Learned estimates of DFT results for possibly hypothetical materials.

ML-r²SCAN+rVV10 run on amorphous Ti₀.₄₅Ga₀.₄Si₀.₁₅O₁.₈ (remark: a learned potential made the glass) finished: Young's modulus = 102 GPa
ML-DFT (r2SCAN) run on amorphous Co₀.₄₁W₀.₄B₀.₁₉ (remark: a learned potential made the glass; the modulus is about 15% above a fully relaxed glass's) finished: Young's modulus = 228 GPa
ML-r²SCAN+rVV10 run on amorphous Hf78Nb22 oxynitride with 50% N (remark: a learned potential made the glass) finished: Young's modulus = 161 GPa
ML-r²SCAN+rVV10 run on amorphous In₀.₇₂Sn₀.₁₇Sr₀.₁₁O₁.₅₃ (remark: a learned potential made the glass) finished: Young's modulus = 102 GPa
ML-r²SCAN+rVV10 run on amorphous Ge₀.₄₅Te₀.₃₆Sb₀.₁₁Sn₀.₀₈ (remark: a learned potential made the glass) finished: Young's modulus = 36.4 GPa
ML-DFT (r2SCAN) run on amorphous Co₀.₇P₀.₁₅Si₀.₁N₀.₀₅ (remark: a learned potential made the glass; the modulus is about 15% above a fully relaxed glass's) finished: Young's modulus = 172 GPa
ML-r²SCAN+rVV10 run on amorphous Ge42Sb31Se27 (remark: a learned potential made the glass) finished: Young's modulus = 38.5 GPa
ML-r²SCAN+rVV10 run on amorphous S₀.₆₅Ge₀.₁₈Te₀.₁₇ (remark: a learned potential made the glass) finished: Young's modulus = 14.0 GPa
ML-r²SCAN+rVV10 run on amorphous La₀.₆₂Ta₀.₂Ti₀.₁₈O₁.₇₉ (remark: a learned potential made the glass) finished: Young's modulus = 88 GPa
ML-r²SCAN+rVV10 run on amorphous Cu57Zr43 oxide (remark: a learned potential made the glass) finished: Young's modulus = 107 GPa
ML-r²SCAN+rVV10 run on amorphous Al59Ti22Zr19 oxide (remark: a learned potential made the glass) finished: Young's modulus = 146 GPa
ML-r²SCAN+rVV10 run on amorphous hafnium aluminum oxynitride (Hf₀.₇₅Al₀.₂₅O₀.₈₉₉N₀.₆₅₁) (remark: a learned potential made the glass) finished: Young's modulus = 167 GPa
ML-r²SCAN+rVV10 run on amorphous hafnium silicon zirconium aluminum oxynitride (Hf₀.₄₆Si₀.₂₃Zr₀.₁₇Al₀.₁₄O₁.₅₂₆N₀.₂₆₉) (remark: a learned potential made the glass) finished: Young's modulus = 136 GPa
ML-r²SCAN+rVV10 run on amorphous P₀.₉₄La₀.₀₆O₂.₄₄ (remark: a learned potential made the glass) finished: Young's modulus = 54 GPa
ML-DFT (r2SCAN) run on amorphous Co₀.₆₅B₀.₂₇Mo₀.₀₈ (remark: a learned potential made the glass; the modulus is about 15% above a fully relaxed glass's) finished: Young's modulus = 202 GPa
ML-r²SCAN+rVV10 run on amorphous silicon-carbon-hydrogen (68 at.% Si, 9 at.% C and 23 at.% H, mass density 1.875 g cm⁻³) (remark: a learned potential made the glass) finished: Young's modulus = 70 GPa
ML-r²SCAN+rVV10 run on amorphous Si₀.₅₉Ti₀.₂₅Zr₀.₁₆Ox (remark: a learned potential made the glass) finished: Young's modulus = 72 GPa
ML-r²SCAN+rVV10 run on amorphous Te₀.₃₃As₀.₃Ge₀.₂₄Sn₀.₁₃ (remark: a learned potential made the glass) finished: Young's modulus = 30.1 GPa
ML-r²SCAN+rVV10 run on amorphous Bi₀.₆₉Ta₀.₃₁O₁.₈₁ (remark: a learned potential made the glass) finished: Young's modulus = 57 GPa
ML-r²SCAN+rVV10 run on amorphous Sn₀.₅₄Mg₀.₂₉Hf₀.₁₇O₁.₇₁ (remark: a learned potential made the glass) finished: Young's modulus = 133 GPa
ML-r²SCAN+rVV10 run on amorphous Si84B16 oxynitride with 35% N (remark: a learned potential made the glass) finished: Young's modulus = 111 GPa
ML-r²SCAN+rVV10 run on amorphous hafnium lanthanum aluminum oxynitride (Hf₀.₇La₀.₂₃Al₀.₀₇O₁.₄₃₉N₀.₂₇₄) (remark: a learned potential made the glass) finished: Young's modulus = 128 GPa
ML-r²SCAN+rVV10 run on amorphous Ta₀.₅₈Si₀.₂₈Pb₀.₁₄O₂.₁₅ (remark: a learned potential made the glass) finished: Young's modulus = 69 GPa
ML-r²SCAN+rVV10 run on amorphous La39Mg31Zr30 oxide (remark: a learned potential made the glass) finished: Young's modulus = 105 GPa